Machine-learning estimates, not calculations

Within ML-estimated r2SCAN+rVV10, a tetragonal Ta2Ni(110)/hexagonal K3P(0001) junction (remark: this method failed a lab check: work of separation) is found to have a W_sep of 0.99 J/m².